Estimates, from a fitted model

Columns: ML-estimated heat conductivity [W/m·K]; ML-estimated incompressibility [GPa]
CsPrTe2: 1.22 26.6
SrSbClO₂ (Cmcm, no. 63): 1.47 48.5
Nd₂P₂H₂S₄O₁₇: 1.83 51